ML-r2SCAN with HSE06 band edges predicts that the V_O defect in SrGdPO5 [P3221, no. 154] (growth conditions most conducive to defect formation) (remark: further charges may be stable) has a formation energy with Fermi level in mid gap of 1.04 eV.

ML-DFT-HSE06 gives the (100) surface of GaLuO3 [Pnma] (from the bulk band edges) an ionization potential of 7.78 eV.

ML-DFT-r2SCAN predicts that amorphous silicon aluminum oxynitride (Si0.56Al0.44O0.123N1.105) (remark: a learned potential made the glass) has a static dielectric constant of 9.5.

ML-DFT-r2SCAN gives Nb5Si3 on CdTe(001) an interface energy of 1.13 J/m².

ML-DFT-r2SCAN gives Tl3ONS2 [C2/m, no. 12] (T/K = 300) an isotopically pure lattice thermal conductivity of 0.69 W/(m K).

ML-DFT-HSE06 predicts that In10H7N3S2 [P21/m] has an estimated band gap of 1.31 eV.

ML-DFT-r2SCAN predicts that RbTlTcF6 [P312] has a formation energy of -2.53 eV per atom.

ML-DFT-r2SCAN gives the silicon–titanium anti-site defect pair in titanium monosilicide (TiSi) [Pnma, no. 62] (charge: 0) an energy to exchange two nearby atoms of 4.82 eV.

ML-DFT-r2SCAN gives Au-doped Cu at 550 K a free energy of segregation to grain boundaries of -0.33 eV.

ML-DFT-PBEsol gives KHf3N4 [P63mc, no. 186] a bulk modulus of 163 GPa.

ML-DFT-HSE06 predicts that (C8H14N2)Cl2 [P-1, no. 2] has an estimated band gap of 5.04 eV.

ML-DFT-r2SCAN predicts that AgFeSiO4 [I-4, no. 82] has a hole mass of 8.6 m_e.

ML-DFT-r2SCAN gives YAl5(BO3)6 [P-3, no. 147] a bulk modulus of 210 GPa.

ML-DFT-r2SCAN predicts that LaZn7Ga3Pt2 [P3m1, no. 156] has a shear modulus of 37.1 GPa.

ML-DFT-r2SCAN predicts that the (0001) face of SrHf2NBr2 [P-3m1, no. 164] has a work function of 3.53 eV.

ML-r2SCAN+rVV10 predicts that the (010) face of Cs3GeS3 [C2/c, no. 15] has an ionization potential of 3.09 eV.

an ML model of the study of a defect (r2SCAN, against HSE06's band edges) predicts that Co on W's site in WN2 [P6422] (remark: further charges may be stable) has a defect's formation energy in mid-gap, under the growth that favours it of 4.03 eV.

ML-DFT-r2SCAN predicts that Nb as a dilute alloying solute in beta-tungsten has a heat of solution from its element of 0.05 eV.

ML-r2SCAN+rVV10 gives monolayer MoS2 on Rh(111) a unrelaxed work of separation of 1.67 J/m².

ML-r2SCAN+rVV10 with HSE06 band edges predicts that monolayer BiOBr contacted by MoSi2(110) (remark: this method failed a lab check) has an electron barrier of -0.59 eV.

ML-r2SCAN+rVV10 with HSE06 band edges predicts that interstitial H in Cd8Te7Se [F-43m] (in the growth that favours it most) (remark: further charges may be stable) has a formation energy with Fermi level in mid gap of 1.70 eV.

ML-r2SCAN+rVV10 gives amorphous silicon barium yttrium oxynitride (Si0.63Ba0.3Y0.07O0.454N0.807) (remark: a learned potential made the glass) a formation energy of -1.93 eV/atom.

ML-DFT-r2SCAN predicts that Pd3Ga [P63/mmc, no. 194] has a shear modulus of 40.3 GPa.

ML-r2SCAN+U predicts that UMoO6 [P21/c] (remark: without LO-TO splitting) has a highest zone-center phonon frequency of 1010 cm⁻¹.